# Approximate values from a learned model for real and hypothetical materials

La₂Ga₂Ni₄Ag₁₆Sn₅ (C2/m) was studied in ML-r²SCAN, where its elastic constant (C12) equals 72 GPa. Within ML-r²SCAN, Ca₂In₃ (Fdd2) is found to have a cohesive energy of 2.76 eV/atom. Within ML-r²SCAN+U and HSE06, CaTeF₆ (R3̄) is found to have a strongest infrared line of 382 cm-1. Within ML-r²SCAN+rVV10, Ba₂Cu₂Se₂S (C2/m) is found to have a zero point energy of 22.2 meV/atom. LiYSe2 (R-3m) was studied in ML-r²SCAN, where its Debye temperature of the mean phonon frequency equals 283 K. HgCd3S4 (P-43m) (at 300 K) was studied in ML-r²SCAN+rVV10, where its median lifetime (heat carriers) equals 6.9 ps. CsGdBeTe3 (Cmcm) was studied in ML-r²SCAN and r²SCAN+rVV10, where its reflectance below the gap equals 0.178. HoRhGa₄ (Cmcm) was studied in ML-r²SCAN, where its transverse sound speed equals 2.28 km/s. BaAsO₃F (P2₁/c) was studied in ML-r²SCAN+rVV10 and r²SCAN, where its electron polaron mass equals 1.14 m_e. Within ML-r²SCAN, Al2ZnCrPd8Rh4 (P4/mmm) is found to have a rms Fermi velocity of 2.69 ×10⁵ m/s. RbGaSe3 (Cc) was studied in ML-r²SCAN, where its electronic polarisability equals 21.2 Å³ per formula unit. A gallium substitutional on carbon (Ga_{C}) in C₁₄H₁₀IN₃O₂ (P1̄) (under the most favorable growth conditions for the defect) was studied in ML-r²SCAN with HSE06 band edges (remark: further charges may be stable), where its formation energy with Fermi level at valence band top (charge 0) equals 3.06 eV. Within ML-r²SCAN+rVV10 shifted to the HSE06 gap, Po₆Bi₈Te₃S₃ (Cc) is found to have a birefringence at 589 nm of 0.89. Within ML-r²SCAN+U, CrSiF₆ (P1̄) is found to have a Young's modulus of 57 GPa. Within ML-r²SCAN, boron arsenate (BAsO₄) (C222₁) is found to have a highest polar longitudinal frequency of 1177 cm-1. A tantalum substitutional on silver (Ta_{Ag}) in Ag₂HgSnS₄ (I4̄2m) was studied in ML-r²SCAN, against HSE06's band edges, where its defect's deepest level, from the nearer band edge equals 0.295 eV. Within ML-r²SCAN, a neutral manganese vacancy (V_{Mn}) in HfTiMnC (Cmcm) is found to have a change of the net moment by a vacancy of 2.040 μB. Within ML-r²SCAN, Ti₅Ge₄ (P6₃/mcm) is found to have a Debye temperature of the mean phonon frequency of 402 K. Within ML-r²SCAN, CaScAgSn (F-43m) is found to have a transverse sound speed of 2.34 km/s. a Na₂S(111)/SrMg₂N₂(0001) junction, lattice match 2 was studied in ML-r²SCAN+rVV10, where its interface dipole equals -1.05 eV. La₃CuSn (Cmcm) was studied in ML-r²SCAN, where its states at the Fermi level equals 0.82 per eV per atom. NaBiTiO₄ (P2₁/c) was studied in ML-HSE06, where its predicted least direct gap equals 4.21 eV. SrHo₄Si₅O₁₇ (P2₁/m) was studied in ML-r²SCAN shifted to the HSE06 gap, where its direct absorption at 589 nm equals 0.0 per μm. Within ML-r²SCAN+U, CaScTiO₅ (Pbam) is found to have a volume of 12.3 Å³/atom.